Ge20Pd6U15Zn4 (P2/m, no. 10) by ML-r2SCAN => √⟨v_F²⟩ 1.67 ×10⁵ m/s
Cr3Si4V3 (Amm2, no. 38) by ML-r2SCAN => √⟨v_F²⟩ 1.47 ×10⁵ m/s
Cd13Sn2 (P-1, no. 2) by ML-r2SCAN => √⟨v_F²⟩ 10.3 ×10⁵ m/s
Ba2Ga13HfLa2Pd5 (Cm, no. 8) by ML-r2SCAN => √⟨v_F²⟩ 4.80 ×10⁵ m/s